Learned estimates of DFT results for real and hypothetical materials (not first-principles results)

Within ML-r2SCAN meta-GGA, Th3LaC2As2 [R-3m] is found to have a resistivity at 300 K of 57 μΩ cm.